A fitted model's guesses:

Calculations on the Bi(0001)–Sr2TiO4(001) interface with ML-r2SCAN+rVV10 with HSE06 band edges yield an electron injection barrier of 2.1 eV.